Task: estimate the ML-r²SCAN+rVV10 result for the single-layer SnSe/ZrSiS interface.
Answer: unrelaxed work of separation 0.4 J/m²

Q: What does ML-r²SCAN+rVV10 give for the single-layer BiOBr/MoSi2(110) interface?
A: The unrelaxed work of separation is 0.5 J/m².

Q: What does ML-r²SCAN+rVV10 give for the single-layer HfS2/In(001) interface?
A: The unrelaxed work of separation is 0.5 J/m².

Q: What does ML-r²SCAN+rVV10 give for the single-layer Sb2Te3/Pd(110) interface?
A: The unrelaxed work of separation is 2.6 J/m².